Estimated by a model fitted to DFT

Pmmn TaNi3(001) on R-3m Ca2AsI(0001) by ML-predicted r2SCAN+rVV10 (remark: this method failed a lab check: work of separation) -> work of separation per unit area 0.6 J/m2
film of RhTe(10-11) [P63/mmc] on MnS(100) [Fm-3m] by ML-predicted r2SCAN+rVV10 (remark: this method failed a lab check: work of separation) -> work of separation per unit area 1.1 J/m2
film of SrMg(110) [Pm-3m] on Ti5Se4(110) [I4/m] by ML-predicted r2SCAN+rVV10 -> work of separation per unit area 1.2 J/m2
film of PrH2(111) [Fm-3m] on Nb3S4(10-10) [P63/m] by ML-predicted r2SCAN+rVV10 -> work of separation per unit area 1.7 J/m2